Crystal, Symmetry, Case, Theory, Remark, Result
C12H17NS, P2_1, -, ML-r2SCAN and r2SCAN+rVV10, -, static dielectric constant 3.63
amorphous Sn55Zr45 oxide, -, -, ML-r2SCAN+rVV10, a learned potential made the glass, formation energy -2.60 eV/atom
Fe7InN2, Fm-3m, -, ML-r2SCAN, -, predicted band gap 0.00 eV
Ru(10-10)–monolayer HfS2 interface, -, -, ML-r2SCAN+rVV10, -, unrelaxed work of separation 2.10 J/m²
Sn7Co6, R-3m, -, ML-r2SCAN, without LO-TO splitting, highest zone-center phonon frequency 252 cm-1
Ba3HgAl2O5Te, P2_13, temperature: 300, ML-r2SCAN, -, mean lattice thermal conductivity with one isotope of each element at 300 K by the Boltzmann equation in r2SCAN 1.11 W/(m K)
amorphous Zr89Hf11 oxide, -, -, ML-r2SCAN with HSE06's shift, a learned potential made the glass; this method failed a lab check, predicted Tauc gap 5.07 eV
Ag32Bi17Sb51 glass, -, -, ML-r2SCAN with HSE06's shift, a learned potential made the glass; this method failed a lab check, predicted Tauc gap 0.53 eV
KSrTlFeO4, P2/m, -, ML-r2SCAN, -, hole mass 2.31 m_e
La2Zr4AlIn2W3, C2/c, -, ML-r2SCAN, -, mean linear thermal expansion at 300 K 7.5 ppm/K
Al0.81Ti0.19O1.595 glass, -, -, ML-r2SCAN, a learned potential made the glass, static dielectric constant 11.3
Zr4BN2, R-3m, -, ML-r2SCAN, -, shear modulus 89 GPa